Estimates from a network trained on simulations for known or invented materials (not first-principles results)

With ML-r²SCAN, we obtain for Fe4Ni7Zn (space group P-1) an estimated E_gap of 0.0 eV.
Calculations on SrY3Zn9Pd3Au8 (space group I-4m2) with ML-r²SCAN yield an estimated E_gap of 0.0 eV.
With ML-r2SCAN+rVV10, we obtain for Ba3Bi4Mn2 (space group C2/m) an estimated E_gap of 0.0 eV.
With ML-r²SCAN, we obtain for B6Mn2Os21 (space group Fm-3m) an estimated E_gap of 0.0 eV.
Calculations on BMnO4Pb (space group Pnma) with ML-r2SCAN+U yield an estimated E_gap of 1.0 eV.
Calculations on La3Gd2Au10O5 (space group F-43m) with ML-r²SCAN yield an estimated E_gap of 0.0 eV.
With ML-r2SCAN+rVV10, we obtain for thallium(I) arsenate (space group P6_3) an estimated E_gap of 2.9 eV.
Calculations on Ga3Hf4Sn (space group Im-3m) with ML-r²SCAN yield an estimated E_gap of 0.0 eV.
Calculations on CaMg6Zr (space group P4/mmm) with ML-r²SCAN yield an estimated E_gap of 0.0 eV.
Calculations on K6P2Pb3N4Cl6O18 (space group Cm) with ML-r²SCAN yield an estimated E_gap of 3.1 eV.
Calculations on Mn4VFeIr6 (space group Cm) with ML-r²SCAN yield an estimated E_gap of 0.0 eV.
Calculations on Ga13La3Ni6PSr2 (space group P-42m) with ML-r²SCAN yield an estimated E_gap of 0.0 eV.
Calculations on MnPtWO6 (space group P-31c) with ML-r2SCAN+U yield an estimated E_gap of 1.9 eV.
Calculations on Be3Mg6O11Ti (space group I-4) with ML-r²SCAN yield an estimated E_gap of 4.4 eV.
Calculations on Hf2NiPt5 (space group Pbam) with ML-r²SCAN yield an estimated E_gap of 0.0 eV.
With ML-r²SCAN, we obtain for BC3Hf8N4 (space group R-3m) an estimated E_gap of 0.0 eV.